amorphous Ge–Sb–Se (56 at.% Ge, 16 at.% Sb and 28 at.% Se) by ML-r2SCAN (remark: a learned potential made the glass) => static dielectric constant 25
amorphous germanium hafnium zirconium oxide (Hf/(Ge+Hf+Zr) = 0.23, Zr/(Ge+Hf+Zr) = 0.12) by ML-r2SCAN (remark: a learned potential made the glass) => static dielectric constant 10